Estimated by a model fitted to DFT

Formula; Method; Remark; Work of separation [J/m²]
cubic YB₁₂(111)/cubic TmTl(111) stack; ML-estimated r2SCAN+rVV10; -; 3.31
Sb(0001) deposited on Ru-terminated caesium chloride-type RuSi(111); ML-estimated r2SCAN+rVV10; this method has passed no lab check, and failed one on pairs that react; 1.92
cubic InP(110)/orthorhombic BiInO₃(010) stack; ML-estimated r2SCAN+rVV10; -; 1.35
cubic Fe(100)/hexagonal CdS(101̄0) stack; ML-estimated r2SCAN+rVV10; this method failed a lab check: work of separation; 1.35